{"compound": "LiY5TaSi2Sn3", "space_group": "Cm", "method": "ML-r²SCAN", "small-sphere absorption in water over the 700–1350 nm range [μm²/μm³]": 5.7}
{"compound": "ordered Sr4.5Ca7.5CuAu6", "space_group": "P-3m1", "method": "ML-r²SCAN", "small-sphere absorption in water over the 700–1350 nm range [μm²/μm³]": 6.1}
{"compound": "Mg6As2P2PtRh", "space_group": "R3m", "method": "ML-r²SCAN", "small-sphere absorption in water over the 700–1350 nm range [μm²/μm³]": 9}
{"compound": "Li2CaCu4Bi2", "space_group": "P4/mmm", "method": "ML-r²SCAN", "small-sphere absorption in water over the 700–1350 nm range [μm²/μm³]": 7.3}
{"compound": "Cu6AuGa", "space_group": "P-6m2", "method": "ML-r²SCAN", "small-sphere absorption in water over the 700–1350 nm range [μm²/μm³]": 2.1}
{"compound": "intermetallic MnPd6Au2", "space_group": "R3", "method": "ML-r²SCAN", "small-sphere absorption in water over the 700–1350 nm range [μm²/μm³]": 4.5}
{"compound": "Y18ZnIn5Ni2", "space_group": "C2221", "method": "ML-r²SCAN", "small-sphere absorption in water over the 700–1350 nm range [μm²/μm³]": 5.6}
{"compound": "intermetallic LaTmTa2V2", "space_group": "R3", "method": "ML-r²SCAN", "small-sphere absorption in water over the 700–1350 nm range [μm²/μm³]": 4.1}
{"compound": "intermetallic CaNi4Zn", "space_group": "P-6m2", "method": "ML-r²SCAN", "small-sphere absorption in water over the 700–1350 nm range [μm²/μm³]": 4.6}
{"compound": "Au4Ru6SnGa12Ba5", "space_group": "Cmc21", "method": "ML-r²SCAN", "small-sphere absorption in water over the 700–1350 nm range [μm²/μm³]": 5.6}
{"compound": "Mg16InNi6", "space_group": "F222", "method": "ML-r²SCAN", "small-sphere absorption in water over the 700–1350 nm range [μm²/μm³]": 4.1}
{"compound": "Ca2La2In3Si2Ag8", "space_group": "P3m1", "method": "ML-r²SCAN", "small-sphere absorption in water over the 700–1350 nm range [μm²/μm³]": 5.8}
{"compound": "intermetallic Y4RhPd3", "space_group": "P4/mmm", "method": "ML-r²SCAN", "small-sphere absorption in water over the 700–1350 nm range [μm²/μm³]": 7.0}
{"compound": "intermetallic Ca4YFe5Ir", "space_group": "P-31c", "method": "ML-r²SCAN", "small-sphere absorption in water over the 700–1350 nm range [μm²/μm³]": 6.5}
{"compound": "ordered La7BiCSe4.5S0.5", "space_group": "P-43m", "method": "ML-r²SCAN", "small-sphere absorption in water over the 700–1350 nm range [μm²/μm³]": 18}
{"compound": "intermetallic Ta4Ni6Ir2Ru3", "space_group": "P4/mmm", "method": "ML-r²SCAN", "small-sphere absorption in water over the 700–1350 nm range [μm²/μm³]": 3.2}